Estimated by a model fitted to DFT

Nb_Zn bound to a nearest-neighbour Zn vacancy carrying total charge +1 in zinc-blende ZnS was studied in ML-estimated r2SCAN, where its kinetic barrier to long-range diffusion equals 1.73 eV. Within ML-HSE06, the O monovacancy directly beside a single Li interstitial in rutile GeO2 is found to have a binding energy (positive if they attract) (Fermi level at the conduction band's bottom) of 0.69 eV. Interstitially diffusing B with charge +1 in monoclinic HfO2 was studied in ML-estimated HSE06, where its diffusion barrier equals 1.32 eV. Within estimated HSE06, one Ca atom in place of a host Ga atom and the Ga vacancy on neighbouring sites in zinc-blende GaAs [F-43m] is found to have a defect-pair binding energy for Ca_Ga(-1) + v_Ga(-1) → Ca_Ga–v_Ga(-2) of 0.31 eV. Mo_int with charge +2 in 3C-SiC was studied in ML-estimated r2SCAN, where its diffusion barrier equals 2.38 eV. Within ML-r2SCAN, P migration by the vacancy mechanism in Co [P63/mmc] (hcp, on Co's site, paired with a vacancy of Co) is found to have an energy barrier for diffusion (excluding formation) of 0.86 eV. S occupying one O site adjacent to Cl at an interstitial site in bromellite (BeO) was studied in estimated HSE06, where its association energy for S_O(0) + Cl_i(-3) → S_O–Cl_i(-3) equals 1.34 eV. Within estimated r2SCAN, C migration by the vacancy mechanism in SnO [P4/nmm] (tetragonal, on O's site, paired with a vacancy of O, charge 0) is found to have a migration barrier of 1.46 eV. A single Mn atom replacing Al as a nearest neighbour of H at an interstitial site in wurtzite AlN was studied in surrogate HSE06, where its binding energy, neutral complex from neutral partners equals 3.09 eV. Ni substituting for Al beside a C_O substitution in θ-Al2O3 [C2/m] was studied in ML-estimated HSE06, where its binding energy (positive if they attract) (C_O(+2) + Ni_Al(-1) → C_O–Ni_Al(+1)) equals 2.95 eV. Within surrogate HSE06, the As_Se-Cu_W pair in 2H-WSe2 is found to have a pair binding energy for a Fermi level at mid-gap of 0.06 eV. Within ML-HSE06, the nearest-neighbour configuration of an extra Na atom between lattice sites and C on the In sublattice in bixbyite In2O3 is found to have a binding energy (attraction positive) for C_In(+1) + Na_i(+1) + 2 e⁻ → C_In–Na_i(0) of 0.54 eV. Within ML-estimated HSE06, a single Te atom replacing F and the Y-on-Ca substitution side by side in fluorite CaF2 (remark: shallow levels aren't counted) is found to have a E_C − ε(+6/+4) of 8.76 eV. Within ML-HSE06, a pair made of In incorporated on the Mg sublattice and vanadium at an interstitial site in MgO [Fm-3m, #225] (remark: shallow levels aren't counted) is found to have a (+2/+1) defect level above the top of the valence band of 4.83 eV. The nearest-neighbour pair of one Zr atom in place of a host Si atom and one Sr atom in place of a host Si atom in β-Si3N4 was studied in ML-estimated HSE06, where its binding energy (positive if they attract) (Sr_Si(-2) + Zr_Si(0) → Sr_Si–Zr_Si(-2)) equals 0.3 eV. Within ML-HSE06, the complex formed by vanadium in an interstitial position and Ga at a substitutional site in diamond cubic Si [Fd3̄m] (remark: shallow levels aren't counted) is found to have a (1+/0) charge transition level above the VBM of 0.88 eV. Re on Zr's site next to interstitial H in monoclinic ZrO2 was studied in surrogate HSE06, where its binding energy (attraction positive) for Re_Zr(0) + H_i(-1) → Re_Zr–H_i(-1) equals 0.43 eV. Within surrogate HSE06, a single Te atom replacing O and Te at a site normally held by O on neighbouring sites in tetragonal SrTiO3 (remark: shallow levels aren't counted) is found to have a ε(+8/+6) − E_V of 0.73 eV. Within ML-predicted HSE06, arsenic at a silicon site paired with a Na_i interstitial in α-quartz SiO2 is found to have a binding energy associated with As_Si(+1) + Na_i(+1) → As_Si–Na_i(+2) of -1.27 eV. A complex of titanium at a hafnium site and interstitial carbon in Hf0.5Zr0.5O2 in hafnia's polar orthorhombic form, with Hf and Zr in alternate (001) planes was studied in surrogate HSE06, where its binding energy (positive if they attract) (Ti_Hf(-1) + C_i(-2) → Ti_Hf–C_i(-3)) equals 0.17 eV. A Cl_i interstitial beside a Ga atom occupying an Y site in bixbyite Y2O3 was studied in ML-HSE06, where its pair binding energy (Ga_Y(0) + Cl_i(0) → Ga_Y–Cl_i(0)) equals 0.77 eV. A nearest-neighbor pair of a Mo atom occupying a Ga site and a Cl atom occupying an O site in β-Ga2O3 was studied in ML-estimated HSE06 (remark: shallow levels aren't counted), where its transition level for +2/+1 relative to the VBM equals 2.57 eV. Interstitial Co diffusion in Sc2O3 [Ia-3] (bixbyite, charge +3) was studied in estimated HSE06, where its migration enthalpy equals 2.11 eV. Within ML-estimated r2SCAN, the interstitial C atom [+2] in ZnSe [F-43m] (zinc-blende) is found to have a kinetic barrier to long-range diffusion of 0.84 eV.